Approximate values: calculated results with some random noise added.

Going by approximate r²SCAN, the upper limit on E_mig for 3D diffusion for vacancy-mediated Al diffusion on the Ga sublattice in monoclinic gallium oxide (C2/m, β-phase, 3- charge state) (remark: r2SCAN's barrier changed by -0.31 eV from the smaller supercell to the larger, so it may not be converged in the cell's size) should be 3.11 eV.
In approximate HSE06, the transition level ε(2+/1+) measured from the VBM associated with the (N_O + Ga_Hf) complex in monoclinic HZO (Pc, ordered alloy) is 2.14 eV.
Approximate HSE06 predicts the partitioning energy (bulk AlAs minus bulk GaAs) for substitutional Bi on the As site at the AlAs/GaAs(001) interface (1.56×10¹⁴ cm⁻²) to be 0.31 eV.
The approximate r2SCAN with HSE06 band edges number for the Schottky barrier to the valence band of Ta2AlC on Ge(110) (remark: this method failed its lab check) is -0.07 eV.
Using approximate r2SCAN with HSE06 band edges, we find that the Schottky barrier to the valence band for crystalline RuTa on amorphous ZrO2 (remark: a learned potential made the glass; doubtful) is 4.15 eV.
The approximate HSE06 prediction for the complex binding energy (neutral pair from neutral constituents, positive if bound) of Mg on Al's site next to Si on Al's site in theta-Al2O3 (C2/m) is about 6.1 eV.
Question: For monolayer PtSe2 on Ag(100), what is the unrelaxed separation energy per unit area in approximate r2SCAN+rVV10? Answer: 0.7 J m-2.
Approximate r2SCAN+rVV10 with HSE06 band edges | a film of MgTe(10-10) on ferroelectric orthorhombic HfO2(100) | conduction-band offset (MgTe minus HfO2) | 0.5 eV
Here the three-dimensional migration energy for As_i diffusion in germanium (neutral charge state, unpaired electrons: 1) is given by approximate HSE06 as about 0.15 eV.
This section concerns the In0.5Al0.5As/InP(001) heterojunction, whose conduction-band offset (In0.5Al0.5As minus InP) in approximate HSE06 is about 0.3 eV.
For the E_f^vac for vacancy-mediated Al diffusion on the Nb sublattice in niobium, the approximate r²SCAN value is 3.06 eV.
We report the approximate HSE06 complex binding energy (neutral pair from neutral constituents, positive if bound) for the (Zr_Ga + Li_Ga) complex in monoclinic gallium oxide as 3.45 eV.
Our approximate r2SCAN+rVV10 estimate of the separation work for I4/m CsAgO(110) on R-3m CaCN2(11-20) is 0.4 J m-2.
Result for the (Se_P + Mg_In) complex in indium phosphide, approximate HSE06 level, complex binding energy (neutral pair from neutral constituents, positive if bound): 2.26 eV.
The approximate PBE0 result for the complex binding energy (C_N (q = 0) + Mg_B (q = -1) -> (C_N–Mg_B) (q = -1), positive if bound) of the (Mg_B + C_N) complex in hexagonal boron nitride (remark: C_N–Mg_B(-1) has rearranged away from the named sites) is 0.47 eV.
The approximate r2SCAN with HSE06 band edges functional places the Schottky barrier to the valence band for YB2/AlN(10-10) (remark: this method failed its lab check) at 2.60 eV.
The entry for Te on As's site next to interstitial H in zinc-blende GaAs (F-43m) records the approximate HSE06 metastable transition level ε(2+/1+) measured down from the CBM as -0.21 eV.
